At the ML-r2SCAN+rVV10 level, NpSrK2Te4 (space group P2/m) shows a m_h of 1.17 m₀.

According to ML-r2SCAN meta-GGA, AuPt3Sn3Ga9Mg8 (space group R3) (remark: without LO-TO splitting) has a highest Γ-point phonon frequency of 258 1/cm.

At the ML-r2SCAN+rVV10 with HSE06 band edges level, 1L ZrSe2 supported on NbS2 (remark: this method failed a lab check) shows an n-SBH of 1.05 eV.

According to ML-r2SCAN meta-GGA, Al2Mg10Ba (space group Fmmm) has an electron-phonon resistivity at 300 K of 19.5 μΩ cm.

At the ML-r2SCAN meta-GGA level, La2S3 (space group C2/m) shows a static dielectric constant ε_0 of 19.5.

According to ML-r2SCAN meta-GGA, ThY2PbTe6 (space group C2/m) has a B_0 of 23.5 GPa.

At the ML-r2SCAN meta-GGA level, Se/Ag site exchange in Ag2GeSe2S (space group Cmc21) (charge: 0) shows a formation energy of a pair of neighbouring anti-site defects of 1.64 eV.

At the ML-r2SCAN with HSE06 band edges level, a Ta3Au/ZnO(000-1) stack (remark: this method failed a lab check) shows an n-SBH of 0.18 eV.

At the ML-HSE06 with spin–orbit coupling level, the interface of InGaAs (50% In) with InGaP (68.75% In), pseudomorphic on In0.3125Al0.6875As(001) (remark: this method failed a lab check) shows a barrier height for holes going from In0.5Ga0.5As to In0.6875Ga0.3125P of 0.46 eV.

At the ML-r2SCAN+U level, a (101) slab of FeMgFrF6 (space group Imma) shows an ionisation energy of 6.67 eV.

According to ML-r2SCAN+rVV10, a-Lu0.61Al0.25Y0.14O0.93N0.38 (remark: a learned potential made the glass) has a Young's modulus of elasticity of 123 GPa.

At the ML-r2SCAN meta-GGA level, a neutral W vacancy (V_W) in W20In2Hf3O41 (space group P21) (W-rich chemical potentials) shows an energy of formation of 1.21 eV.

At the ML-r2SCAN+rVV10 level, InP(111)A with a Cu3Al(021) overlayer, fit 2 (remark: this method failed a lab check) shows a work of separation per unit area of 1.77 J/m2.

According to ML-RPBE, the (311) surface of CoAlB (space group Pmma) has a H adsorption energy (RPBE) of -0.35 eV.

According to ML-r2SCAN+U+rVV10, Mn3InF9 (space group Cm) has a formation energy from the elements of -2.86 eV atom⁻¹.

At the ML model of a learned potential level, a-Si0.5La0.36Sr0.07Y0.07O1.356N0.239 shows a density of 4.47 g cm⁻³.